Estimated by a model fitted to DFT

{"formula": "β-Ga2O3", "case": "Y substituting for Ga and the Ga interstitial side by side", "xc": "ML-estimated HSE06", "E_B (neutral) [eV]": 0.23}
{"formula": "monoclinic HfO2", "case": "Ba in place of one Hf atom next to a N interstitial", "xc": "ML-HSE06", "fixed-charge binding energy for Ba_Hf(-2) + N_i(-1) → Ba_Hf–N_i(-3) [eV]": 0.1}
{"formula": "4H-SiC", "sg": "P63mc", "case": "Fe_i-Mn_i pair", "xc": "estimated HSE06", "association energy for Fe_i(+1) + Mn_i(+2) → Fe_i–Mn_i(+3) [eV]": -0.28}
{"formula": "HfZrO4", "sg": "Pc", "case": "Y on Zr's site next to a vacancy of Zr, an ordered alloy", "xc": "ML-estimated HSE06", "pair binding energy (Y_Zr(-1) + v_Zr(0) → Y_Zr–v_Zr(-1)) [eV]": 0.38}
{"formula": "wurtzite GaN", "sg": "P63mc", "case": "Zr substituting for Ga beside a Re atom occupying a Ga site", "xc": "ML-estimated HSE06", "binding energy of the neutral pair [eV]": 0.95}
{"formula": "bixbyite In2O3", "sg": "Ia-3", "case": "Sc at a site normally held by In next to a single N atom replacing O", "xc": "ML-estimated HSE06", "binding energy (positive if they attract) (Fermi level at the conduction band's bottom) [eV]": -0.23}
{"formula": "diamond cubic Si", "case": "Pd in place of one Si atom paired with a Cr interstitial", "xc": "estimated HSE06", "pair binding energy at total charge 0 [eV]": 1.36}
{"formula": "alpha-Al2O3", "sg": "R-3c", "case": "Be interstitial next to a single Ge atom replacing Al", "xc": "surrogate HSE06", "binding energy (positive if they attract) (Fermi level at mid-gap) [eV]": -0.84}